Estimates, from a fitted model

As discussed, the ML-estimated elastic stiffness constant C11 of NdAsS4 is 105 gigapascals.